ML-r2SCAN+rVV10 predicts that hafnium tantalum silicon oxide glass (Ta/(Hf+Ta+Si) = 0.17, Si/(Hf+Ta+Si) = 0.15) (remark: a learned potential made the glass) has a tensile modulus of 124 GPa. ML-r2SCAN+rVV10 gives HfSiZrON glass (21.1 at.% Hf, 9.1 at.% Si, 6.2 at.% Zr, 45.9 at.% O and 17.8 at.% N) (remark: a learned potential made the glass) a tensile modulus of 143 GPa. ML-r2SCAN+rVV10 predicts that amorphous Ta37Nb38Zr25 oxide (remark: a learned potential made the glass) has a tensile modulus of 88 GPa. ML-r2SCAN+rVV10 predicts that Al–Te–Se glass (8 at.% Al, 40 at.% Te and 52 at.% Se) (remark: a learned potential made the glass) has a tensile modulus of 17.8 GPa. ML-r2SCAN+rVV10 gives amorphous Te61Zn35Ti4 oxide (remark: a learned potential made the glass) a tensile modulus of 50.4 GPa. ML-r2SCAN+rVV10 predicts that YPON glass (29.7 at.% Y, 8.4 at.% P, 55.2 at.% O and 6.8 at.% N) (remark: a learned potential made the glass) has a tensile modulus of 102 GPa. ML-r2SCAN+rVV10 predicts that SiAlON glass (26.6 at.% Si, 17 at.% Al, 11.3 at.% O and 45.1 at.% N) (remark: a learned potential made the glass) has a tensile modulus of 224 GPa. ML-r²SCAN gives non-crystalline Zr–Ti–Hf (40 at.% Zr, 33 at.% Ti and 27 at.% Hf) (remark: a learned potential made the glass; the modulus is about 15% above a fully relaxed glass's) a tensile modulus of 73 GPa.